Surrogate-model predictions

surrogate r2SCAN+rVV10 gives LaNi2 (100) grown on Ba3TiS5 (001) (remark: this method failed a lab check: work of separation) a work of separation of 1.03 J/m². surrogate r2SCAN+rVV10 predicts that HoTe (100) grown on Pt2Si (100) has a work of separation of 2.02 J/m². surrogate r2SCAN+rVV10 gives P63/mmc Zr2InN(0001) on Pnma SrIn2O4(100) (remark: this method failed a lab check: work of separation) a work of separation of 4.32 J/m². surrogate r2SCAN+rVV10 predicts that Pm-3m Fe4N(100) on Fd-3m NdPt2(110) has a work of separation of 3.57 J/m². surrogate r2SCAN+rVV10 gives TaN (10-11) [P-62m] grown on TmIn3 (100) a work of separation of 2.38 J/m². surrogate r2SCAN+rVV10 gives MgF2 (101) grown on SrMg2N2 (10-11) a work of separation of 0.94 J/m². surrogate r2SCAN+rVV10 gives Ti3AlC (100) grown on Sb2Se3 (100) (remark: this method failed a lab check: work of separation) a work of separation of 2.07 J/m². surrogate r2SCAN+rVV10 predicts that CuAlTe2 (110) grown on PbSe (110) has a work of separation of 0.86 J/m². surrogate r2SCAN+rVV10 gives Nb3B2 (100) grown on cubic GaN (100) (remark: this method failed a lab check: work of separation) a work of separation of 4.82 J/m². surrogate r2SCAN+rVV10 gives VIr3 (100) grown on Ta3N5 (110) (remark: this method failed a lab check: work of separation) a work of separation of 3.35 J/m². surrogate r2SCAN+rVV10 gives SrTl (111) grown on NiCl2 (0001) (remark: this method failed a lab check: work of separation) a work of separation of 0.51 J/m². surrogate r2SCAN+rVV10 predicts that Nb2GaC (0001) grown on PaAs (100) has a work of separation of 3.35 J/m².